Estimates, from a fitted model

# ML-estimated direct band gap [eV]; ML-estimated band gap [electron-volts]; ML-estimated Debye temperature [K]; ML-estimated Young's modulus E [GPa]; ML-estimated high-frequency dielectric constant
Cmcm Ni3Bi2Se6 = 0.55 0.13 204 70 18.8
In0.1Sn0.9S0.92 = 1.2 1.07 222 47.7 12.9
Mg3BiN = 1.0 0.64 390 138 12.4
Ag8SiO6 = 1.3 1.72 194 44.3 5.3
SnS0.99Br0.01 = 1.3 1.14 220 49.8 13.7
NiGe3P3 = 1.0 0.74 427 140 20.6
Ga2Se4I3Br2 = 2.3 2.06 130 18.4 5.4
VAg3Se4 = 1.5 1.06 148 24.1 6.3